Recall that the ML-estimated atomic volume of Rb3TbH6 is 21 Å³.
Similarly, the ML-estimated elastic constant C44 of Fe0.8Mn0.2 is 140 GPa.
Exercise 4. Use the fact that the ML-estimated band gap of RbLu7S11 is 2.0 electron-volts.
This thesis concerns Na2MnH8F6, which has an ML-estimated formation enthalpy of -1.52 eV/atom.